Formula; Space group; Case; Method; Remark; Result
Ru4Si3 (001) deposited on KNO3 (11-20); -; -; ML-r2SCAN+rVV10; this method failed a lab check; ideal work of separation 0.91 J/m2
I4/mmm Pt2Si(100) on R-3m NaInSe2(10-14); -; -; ML-r2SCAN+rVV10 with HSE06 band edges; this method failed a lab check; Schottky barrier to the conduction band 0.23 eV
Se2Pd4Mg5; Pbam; -; ML-r2SCAN meta-GGA; -; predicted E_g 0.00 eV
a-SiO2/a-HfO2 heterostructure with a ternary oxide interlayer of 50 cation% P and 50 cation% Ga; -; -; ML-r2SCAN meta-GGA; "a learned potential made the glass; this method failed a lab check; the HfO2 is largely crystalline"; threshold voltage shift -0.167 V
Ni3V2Ga(11-20) surface; P-3m1; -; ML-r2SCAN meta-GGA; -; work function φ 4.61 eV
CaHfO3/CaZr0.5Ti0.5O3 heterojunction, coherently strained to (001)-oriented LaScO3; -; -; an ML model of a dielectric-dependent hybrid+SOC; this method failed a lab check; valence band offset E_v(first layer) − E_v(second layer) -0.26 eV
Tb3InSe6; P4332; -; ML-HSE06 hybrid DFT; -; formation enthalpy -1.74 eV atom⁻¹
SrZrO3/Sr0.5Ca0.5Sn0.25Ti0.75O3 on LaInO3(001); -; -; an ML model of a dielectric-dependent hybrid+SOC; this method failed a lab check; conduction band offset E_c(second layer) − E_c(first layer) -1.74 eV
LiAl6CuHg2Se12; I-42m; -; ML-r2SCAN meta-GGA; -; predicted E_g 1.26 eV
Ag2O3 (010)/CaPtO3 (110); -; -; ML-r2SCAN+rVV10 with HSE06 band edges; -; valence band offset E_v(film) − E_v(substrate) -0.58 eV
face-centered cubic Pt; -; dilute Mo solute; ML-r2SCAN meta-GGA; -; enthalpy of solution from the pure element -1.81 eV
KGdSe2(10-17) surface; R-3m; -; ML-r2SCAN meta-GGA; -; specific surface energy 0.44 J/m2